Estimates, from a fitted model

# ML-estimated band gap [eV]; ML-estimated Debye temperature θ_D [K]; ML-estimated coefficient of linear thermal expansion [10⁻⁶/K]; ML-estimated bulk modulus [gigapascals]; ML-estimated enthalpy of formation [eV/atom]
Al0.67Mn0.33N | 2.9 720 5.7 178 -1.26
Mg3BaSe4 | 3.2 260 13.5 45.1 -1.70
C18H42Sb2I9N3 | 2.1 180 28.5 9.6 -0.11
Pnma FeSr3O4Cl | 2.3 350 13.3 77 -2.77
I-42d ZnSiSb2 | 1.2 280 6.6 59 -0.06
SrMgZnN2 | 2.2 470 11.3 99 -0.71
Cd0.9Cu0.1Cl2 | 3.8 190 22.8 24.1 -1.26
Pnma Ag3CeK2S4 | 1.7 210 18.4 40.2 -1.15
Cmce As0.15O0.85 | 4.1 250 24.1 14.5 -0.45
Na0.5GePb1.75S3.4Se0.6 | 1.9 190 15.8 33.7 -0.59
Tl0.02Zn0.98Ge1.03Cu1.91Se4 | 1.4 270 9.5 67 -0.45
Fe0.08B1.92O3 | 3.5 630 11.0 61 -2.61
K0.9Na0.1BaV5Se9 | 0.32 230 15.9 48.0 -1.11
IrRhBa2O6 | 0.32 310 11.0 139 -1.91
Cmc21 InLu3S6 | 2.6 250 9.8 74 -1.89
CdHg3S2Cl4 | 2.7 140 25.2 26.0 -0.76
Ge0.7Sn0.3Sb6Te10 | 0.36 170 18.4 34.5 -0.15
Li9Te6MoBrO19 | 3.6 300 21.8 37.6 -1.75
EuSc2O4 | 2.7 510 9.2 157 -3.76
F-43m BaMn7S8 | 2.4 270 11.7 55 -1.20
ErCeSe3 | 1.1 230 12.6 72 -2.13
Fe0.95Mn0.05S | 0.8 300 16.8 65 -0.53
CuTi1.22Zr0.78O10P2 | 2.8 510 4.7 97 -2.73
Ama2 BaMgSnSe4 | 2.2 190 13.0 28.2 -1.29
Mg0.5Mn0.5GeN2 | 2.8 570 4.9 161 -0.60
Eu0.5La0.5WN3 | 1.3 390 8.2 184 -1.02
Zn0.3Mg0.7SiN2 | 5.2 820 4.4 188 -1.28
AgYbRb2Cl6 | 3.4 170 22.8 26.3 -2.10
R-3m BiRbSeS | 1.1 190 20.5 38.3 -0.81
La3Be0.2Cd1.8As6 | 0.53 260 12.4 73 -1.02
AgZnAsS4 | 2.1 240 11.0 36.2 -0.36
Si0.85P0.15 | 1.1 580 4.3 89 -0.10